Estimates, from a fitted model

For each compound: ML-estimated electron effective mass [m₀]; ML-estimated formation enthalpy per atom [eV/atom]; ML-estimated thermal conductivity [W/(m K)]; ML-estimated volume per atom [Å³]; ML-estimated melting point [kelvin]
Fe₃Cl₇, 6.3, -1.15, 2.55, 22, 810
Sr₀.₉Sn₀.₁Se, 0.43, -2.12, 1.80, 30, 1800
potassium thioarsenate, 1.0, -1.04, 1.23, 28, 920
Sr₀.₉₈La₀.₀₂SnO₃, 0.38, -2.62, 4.02, 13.2, 2200
InAlZn₂O₅, 0.28, -2.30, 11.2, 11.4, 2000
Cd₁.₁₅In₀.₈₅Ga₀.₈₅Sn₀.₁₅O₄ [Fd-3m, #227], 0.23, -1.85, 5.0, 12.6, 1800
KTa₀.₉₈I₀.₀₂O₃, 0.62, -2.91, 11.2, 12.8, 2200
Ag₃OI, 0.27, -0.27, 0.444, 20, 930
Ga₇InAs₈, 0.048, -0.39, 10.7, 23, 1300
CsHgSb2As, 0.30, -0.30, 0.57, 34, 770
Pb0.99Eu0.01Te [Fm-3m], 0.055, -0.38, 2.03, 33, 1200
GeC [F-43m], 0.38, 0.11, 623, 11.9, 2100
BC₃N₂, 1.1, -0.06, 44.8, 11.8, 920
CaCe₂Se₄, 7.7, -2.23, 1.26, 27, 1900
Ca₁.₁₅In₁.₇Sn₀.₁₄₄Ru₀.₀₀₆O₄, 0.32, -2.39, 3.11, 12.8, 2000
Cd₁.₁₅In₁.₆₃₂B₀.₀₆₈Sn₀.₁₅O₄, 0.23, -1.74, 4.10, 13.1, 1700
arsenic monoxide, 0.9, -1.04, 3.71, 17.4, 640
In3AsP2, 0.057, -0.35, 18.1, 26, 1200
HfI₀.₈Br₃.₂, 1.9, -1.45, 0.71, 34, 750
KCdSb, 0.09, -0.46, 1.64, 32, 1000
Sr0.99La0.01SnO3, 0.38, -2.61, 4.14, 13.1, 2200
Hg₁.₃₆₃K₀.₀₈₇In₁.₁Pb₀.₄₅O₄ [Fd-3m, #227], 0.19, -1.19, 2.22, 14.0, 1300
Zn3In8Ge3Sb6As8, 0.028, -0.17, 3.01, 28, 900
Tb2Se3, 0.42, -2.11, 1.36, 25, 1900
strontium phosphide, 0.42, -1.20, 1.77, 31, 1800
Ca₅Ge₂Ir₂O₁₃, 4.3, -2.33, 3.01, 11.6, 1700
Zn₂Si, 0.29, -0.06, 8.5, 17.4, 990
cadmium tin nitride [I-42d, #122], 0.067, 0.06, 31.9, 15.2, 1400
Pb0.39Sn0.61Se, 0.072, -0.45, 1.04, 28, 1100
Zn3Te3Ge3As8, 0.31, -0.20, 2.07, 24, 920
EuZn₈As₄P₂, 0.23, -0.49, 2.00, 19.8, 1300